Ba3Ca3Ga8Co8 (I-42m); ML-DFT-r2SCAN; longitudinal sound velocity v_L: 3.9 km/s
Ti5ZrC5 (C2/m); ML-DFT-r2SCAN; longitudinal sound velocity v_L: 9.2 km/s
Mg2CoF6 (R3); ML-r2SCAN+U; longitudinal sound velocity v_L: 6.0 km/s
KLuW2O8 (C2/c); ML-DFT-r2SCAN; longitudinal sound velocity v_L: 4.6 km/s
La2GaPt2Au (P-3m1); ML-DFT-r2SCAN; longitudinal sound velocity v_L: 3.3 km/s
Zr6NpTi3Zn3C4 (Amm2); ML-DFT-r2SCAN; longitudinal sound velocity v_L: 5.9 km/s
Mg2Cu4S7 (P63/mcm); ML-DFT-r2SCAN; longitudinal sound velocity v_L: 5.2 km/s
Sc5Ir (Amm2); ML-DFT-r2SCAN; longitudinal sound velocity v_L: 4.8 km/s
BeRh2Pt5 (Fmmm); ML-DFT-r2SCAN; longitudinal sound velocity v_L: 4.6 km/s
Cu4Au2In (Cmmm); ML-DFT-r2SCAN; longitudinal sound velocity v_L: 3.8 km/s
Sr2Y3Si3Rh9 (R32); ML-DFT-r2SCAN; longitudinal sound velocity v_L: 5.1 km/s
MnPd3Pt6N6 (C2); ML-DFT-r2SCAN; longitudinal sound velocity v_L: 4.5 km/s
La6AgGa (I4/mmm); ML-DFT-r2SCAN; longitudinal sound velocity v_L: 3.0 km/s
Tm2Sc2Sn2C (I4/mmm); ML-DFT-r2SCAN; longitudinal sound velocity v_L: 4.8 km/s
Y4NiPb12 (Im-3m); ML-DFT-r2SCAN; longitudinal sound velocity v_L: 2.8 km/s
Ca2La2Zn4GaSn (Fm-3m); ML-DFT-r2SCAN; longitudinal sound velocity v_L: 4.0 km/s
SrNi2As2 (I4/mmm); ML-DFT-r2SCAN; longitudinal sound velocity v_L: 4.2 km/s
NiOsO (P4/nmm); ML-DFT-r2SCAN; longitudinal sound velocity v_L: 5.2 km/s
AgSc2PtO6 (R3); ML-DFT-r2SCAN; longitudinal sound velocity v_L: 5.8 km/s
YZrOs4 (P63mc); ML-DFT-r2SCAN; longitudinal sound velocity v_L: 4.8 km/s
BaCd2ZnGa (I4mm); ML-DFT-r2SCAN; longitudinal sound velocity v_L: 3.5 km/s
Ta4Nb8FeAu (P-1); ML-DFT-r2SCAN; longitudinal sound velocity v_L: 4.7 km/s
Cr3Fe3Pb3W6O29 (Pm); ML-DFT-r2SCAN; longitudinal sound velocity v_L: 4.7 km/s
Li3SbO4 (P2/c); ML-DFT-r2SCAN; longitudinal sound velocity v_L: 6.3 km/s